Machine-learning estimates

At the ML-DFT (r2SCAN) level, cobalt containing dissolved germanium at 650 kelvin shows a free energy of segregation to grain boundaries of -0.32 eV.
At the ML-DFT (r2SCAN) level, molybdenum containing dissolved bismuth at 750 kelvin shows a free energy of segregation to grain boundaries of -1.61 eV.
At the ML-DFT (r2SCAN) level, copper containing dissolved germanium at 550 kelvin shows a free energy of segregation to grain boundaries of -0.39 eV.
According to ML-DFT (r2SCAN), rhodium containing dissolved palladium at 600 kelvin has a free energy of segregation to grain boundaries of -0.24 eV.